Machine-learning estimates for materials that may not exist (not simulated directly):

At the ML-DD-RSH-CAM level, N on the Mo site in MoLi<sub>6</sub>N<sub>4</sub> in P4<sub>2</sub>/nmc (remark: further charges may be stable) shows a (0/1-) charge transition level above the VBM of 3.1 eV. At the ML model of a dielectric-dependent hybrid+SOC level, the β-Al<sub>1.25</sub>Ga<sub>0.75</sub>O<sub>3</sub>/β-Al<sub>1.25</sub>In<sub>0.5</sub>Ga<sub>0.25</sub>O<sub>3</sub> interface on β-Al<sub>0.5</sub>Ga<sub>1.5</sub>O<sub>3</sub>(001) (remark: this method failed a lab check) shows an electron barrier from β-Al<sub>1.25</sub>Ga<sub>0.75</sub>O<sub>3</sub> into β-Al<sub>1.25</sub>In<sub>0.5</sub>Ga<sub>0.25</sub>O<sub>3</sub> of -0.7 eV. At the ML-r2SCAN+rVV10 with HSE06 band edges level, the Se self-interstitial in Sb<sub>2</sub>PoSe<sub>2</sub> in R3m (Δμ at the growth limit of lowest defect ΔH<sub>f</sub>) (remark: further charges may be stable) shows a defect formation energy E^f for a mid-gap Fermi level of 1.5 eV. At the ML-r2SCAN+rVV10 level, GaBeCuSe<sub>3</sub> in C222<sub>1</sub> (300 K) shows an isotopically pure lattice thermal conductivity of 10 W m⁻¹ K⁻¹. According to ML-r²SCAN, RuSc<sub>2</sub>P in I4mm has an estimated VBM–CBM gap of 0.0 eV. According to ML-r2SCAN+rVV10 with HSE06 band edges, Zr<sub>3</sub>Al<sub>3</sub>C<sub>5</sub>(0001)/PtGeSe(010) (remark: this method failed a lab check) has a barrier height Φ<sub>Bn</sub> of 0.3 eV. At the ML-r2SCAN+rVV10 level, BaSe in P6<sub>3</sub>mc shows an incompressibility of 33 GPa. At the ML-r²SCAN level, Ca3Nb3Al2GaO15 in Fmm2 (remark: without LO-TO splitting) shows a highest optical phonon frequency at Γ of 906 cm^-1.